Fe<sub>3</sub>Pd<sub>2</sub>Ta (space group P-3m1) by ML-r²SCAN -> density 11.2 g/cm³
GeO<sub>2</sub>Si<sub>2</sub> (space group C2) by ML-r²SCAN -> electron effective mass m<sub>e</sub>* along the c direction 0.58 mₑ
Zn(OH)2 (space group P212121) by ML-r²SCAN -> lattice vibrational free energy at 200 K 153.3 meV/atom
Ba<sub>4</sub>Br<sub>3</sub>Ga<sub>2</sub>LiO<sub>18</sub>Sc<sub>8</sub> (space group P4<sub>2</sub>nm) by ML-r²SCAN -> c-axis hole effective mass 6.4 mₑ
CsO<sub>3</sub>Sb (space group Fd-3m) by ML-r2SCAN + spin-orbit coupling -> r²SCAN bandgap including SOC 1.64 eV
Cu<sub>4</sub>DySb<sub>5</sub>Sn<sub>2</sub>Ti (space group I4/mmm) by ML-r²SCAN -> ε<sub>2</sub>^inter(1.25 eV) 34.7
Sr2SnSb2 (space group Cmc21), at 300 K by ML-r2SCAN+rVV10 -> C<sub>V</sub> 1.18 MJ/(m³ K)
AuPbPr (space group P4/nmm) by ML-r²SCAN -> ε<sub>2</sub>^inter(0.5 eV) 37.7
CsI<sub>3</sub>Mg (space group Pnma) by ML-r2SCAN+rVV10 -> lattice vibrational free energy at 100 K 3.3 meV/atom
InCr2O4 (space group Cc) by ML-r²SCAN -> maximum magnetic moment on an individual atom 2.50 μ_B
W2SeS3 (space group P-6m2) by ML-r2SCAN+rVV10 -> 11 component of the elastic stiffness tensor in Voigt notation 245 GPa
Al<sub>3</sub>Ti<sub>2</sub>Zr (space group Cmmm) by ML-r²SCAN -> ε<sub>2</sub>^inter(1 eV) 27.2
CuIn<sub>3</sub>Sc<sub>4</sub> (space group P4/mmm) by ML-r²SCAN -> localised surface plasmon Q factor (−ε<sub>1</sub>/ε<sub>2</sub>) for 633 nm light 0.01
CrNaTe<sub>2</sub> (space group P-31m) by ML-r2SCAN + spin-orbit coupling -> valence-band spin splitting 0.00 meV
MoV<sub>12</sub>Zn<sub>3</sub> (space group P4/mmm) by ML-r²SCAN -> ρ<sub>0λ</sub> product 17.2 ×10⁻¹⁶ Ω m²
CaCu<sub>7</sub>Sb<sub>2</sub>Sn<sub>2</sub>Ti<sub>8</sub> (space group C2/m) by ML-r²SCAN -> ρ<sub>0λ</sub> product 41.6 ×10⁻¹⁶ Ω m²
VAgSnC2S7 (space group Cc), neutral V vacancy, V-rich by ML-r2SCAN+rVV10 -> E<sub>f</sub> (unrelaxed) 6.2 eV
hexagonal PtSn(10-10)/cubic LaPt<sub>2</sub>(111) stack by ML-r2SCAN+rVV10 -> contact potential across the interface 0.93 eV
YPd5Ge2 (space group Immm) by ML-r²SCAN -> ρ<sub>0λ</sub> product 18.1 ×10⁻¹⁶ Ω m²
NbPdTi<sub>2</sub> (space group P4/mmm) by ML-r²SCAN -> optical dielectric constant (real part, 633 nm) -9.3
Ca3La3Co2Pd3Pt (space group Amm2) by ML-r²SCAN -> localised surface plasmon Q factor (−ε<sub>1</sub>/ε<sub>2</sub>) for 633 nm light 0.08
Co–Fe–Sc–B metallic glass (68 at.% Co, 10 at.% Fe, 5 at.% Sc and 17 at.% B) by ML-r²SCAN (remark: a learned potential made the glass) -> average bond length d<sub>avg</sub> 2.466 angstrom
AuNi<sub>4</sub>Zr (space group F-43m) by ML-r²SCAN -> C<sub>abs</sub>/V of a small sphere in water (700–1350 nm) 3.17 μm²/μm³
KNaTe<sub>3</sub> (space group Fmmm) by ML-r2SCAN+rVV10 shifted to the HSE06 gap -> lowest photon energy with direct absorption coefficient α<sub>dir</sub> ≥ 1 μm⁻¹ 1.16 eV